Surrogate-model predictions

Formula  Method  Remark  Result
KI(110) [Fm-3m] on top of LaLuO3(100) [Pnma]  estimated r2SCAN+rVV10  -  separation work 0.5 J m-2
Ru(0001)–YSi(111) interface  estimated r2SCAN+rVV10  this method has passed no lab check, and failed one on pairs that react  ideal work of separation (W_sep) 3.6 J m-2